| compound | symmetry | functional | absorption cross section per unit volume of a small sphere in water from 400 to 700 nm [μm²/μm³] |
|---|---|---|---|
| Ba2AgMn3Sb4 | P-4m2 | ML-r2SCAN+rVV10 | 11.7 |
| TaSi2Te6Rh | P4mm | ML-r2SCAN meta-GGA | 10.2 |
| Cs3Nb12Sn4Pt | Imma | ML-r2SCAN meta-GGA | 13.4 |
| La3Al2Si2 | C2/m | ML-r2SCAN meta-GGA | 15.0 |
| Nb$_2$SiSe$_4$ | #10 | ML-r2SCAN+rVV10 | 8.22 |
| Hf$_2$Fe$_5$Zn | #55 | ML-r2SCAN meta-GGA | 13.0 |
| Cr2Pd9Zn | P31m | ML-r2SCAN meta-GGA | 16.1 |
| AgSnAs$_2$Te$_4$ | #10 | ML-r2SCAN+rVV10 | 8.06 |
| Ba6In5Al | P3m1 | ML-r2SCAN meta-GGA | 23.2 |
| Sc$_{13}$Al$_4$Pd$_4$Rh$_2$ | #87 | ML-r2SCAN meta-GGA | 18.4 |
| TiTcSn4 | I4/mcm | ML-r2SCAN meta-GGA | 9.8 |
| Ca$_2$Pd$_2$Zn$_3$Ga | #8 | ML-r2SCAN meta-GGA | 25.4 |
| LaNiAl$_9$ | #142 | ML-r2SCAN meta-GGA | 9.7 |
| V$_4$Cr$_2$MoRh | #166 | ML-r2SCAN meta-GGA | 8.25 |
| CrPd$_4$Cu$_3$ | #123 | ML-r2SCAN meta-GGA | 16.3 |
| Sr$_6$La$_4$Al$_{15}$Co$_{15}$Ir$_{10}$ | #38 | ML-r2SCAN meta-GGA | 17.3 |
| LaRh$_2$Zn$_2$ | #139 | ML-r2SCAN meta-GGA | 14.6 |
| ZrHfMo | #12 | ML-r2SCAN meta-GGA | 11.5 |
| Ta$_2$Si$_5$Ni$_6$ | #166 | ML-r2SCAN meta-GGA | 13.5 |
| InCa2SAu | P4/mmm | ML-r2SCAN meta-GGA | 32.8 |
| Sr$_2$MgP$_2$Ga | #72 | ML-r2SCAN meta-GGA | 8.67 |
| La$_2$Pd$_4$BiSb$_3$ | #5 | ML-r2SCAN meta-GGA | 17.6 |
| V4Ru5In | P4/mmm | ML-r2SCAN meta-GGA | 7.00 |
| SrCrRu$_2$ | #123 | ML-r2SCAN meta-GGA | 12.7 |
| CuBiSe | P213 | ML-r2SCAN meta-GGA | 13.9 |
| AuNbGa2 | P4/mmm | ML-r2SCAN meta-GGA | 11.6 |
| LaNiPt$_7$Rh$_2$Au | #83 | ML-r2SCAN meta-GGA | 13.1 |
| Y$_4$SnC$_2$S | #187 | ML-r2SCAN meta-GGA | 20.1 |
| Cs$_5$Ca$_3$Se$_8$ | #166 | ML-r2SCAN+rVV10 | 3.56 |
| Sc8Ni2Pt | C2/m | ML-r2SCAN meta-GGA | 17.0 |
| SrLaPd$_2$P$_2$ | #164 | ML-r2SCAN meta-GGA | 18.7 |
| ZrMn$_2$Ni$_9$ | #123 | ML-r2SCAN meta-GGA | 10.1 |